Task: estimate the ML-r2SCAN+rVV10 result for Cd3Ag2Te20Pd9Au6 in P4/nmm.
Answer: bulk elastic modulus 70 GPa

Q: What does ML-r2SCAN on a learned potential's paths give for Ba migration by the vacancy mechanism in BaI3 in C2/m (path: the easiest)?
A: The diffusion energy barrier is 0.90 eV.

Task: estimate the ML-hybrid DFT (HSE06) result for Sr5Bi2O8 in I4/mmm.
Answer: high-frequency relative permittivity 4.56

Task: estimate the ML-r2SCAN with HSE06 band edges result for interstitial Nb in Sr2NbN3 in C2/c (remark: further charges may be stable).
Answer: (+/0) CTL above the VBM 2.29 eV

Task: estimate the ML model of a learned potential result for amorphous As27Sb10Se41Te22.
Answer: specific mass 4.86 g/cm3

Task: estimate the ML-r2SCAN+rVV10 with HSE06 band edges result for P63/mmc Ti3Al(0001) on R-3 MgTiO3(0001) (remark: this method failed a lab check).
Answer: electron injection barrier 0.52 eV

Q: What does ML-DFT (r2SCAN) give for the (11-20) surface of CaHf5Ta3TiC10 in P3m1?
A: The vacuum work function is 3.75 eV.

Q: What does ML-r2SCAN+rVV10 with HSE06 band edges give for P42/mnm SnO2(110) covered by R-3 CaSnO3(01-12)?
A: The hole barrier from CaSnO3 into SnO2 is 0.01 eV.

Q: What does ML-r2SCAN+rVV10 give for the IrO2(100)–In(101) interface (remark: this method failed a lab check)?
A: The work of separation (WoS) is 2.54 J/m2.

Q: What does ML-r2SCAN+rVV10 give for amorphous 30.7B2O3–26.8Al2O3–25.2SiO2–17.3BaO (mol%) (remark: a learned potential made the glass)?
A: The gravimetric density is 2.82 g/cm3.

Task: estimate the ML-r2SCAN+rVV10 with HSE06 band edges result for I4/mcm W2B(101) deposited on I4/mmm K2HgO2(001) (remark: this method failed a lab check).
Answer: electron injection barrier 1.09 eV

Q: What does ML-r2SCAN+rVV10 give for Nd2NI3 in Pbcn (remark: 4f levels left out)?
A: The predicted band gap is 2.84 eV.

Q: What does ML-DFT (r2SCAN) give for the (131) surface of FrCs2MgBe2H9 in Cm (from the bulk band edges)?
A: The ionization potential (IP) is 5.20 eV.

Task: estimate the ML-r2SCAN+rVV10 result for K2CdBr4 in I-42m.
Answer: electron effective mass m* 0.44 m₀

Q: What does ML-r2SCAN+rVV10 give for AlU3Ge2Te3 in Pmm2?
A: The modulus of elasticity in shear is 42.1 GPa.

Q: What does ML-hybrid DFT (HSE06) give for Ca8Ge7SiO24 in P-1?
A: The predicted band gap is 4.12 eV.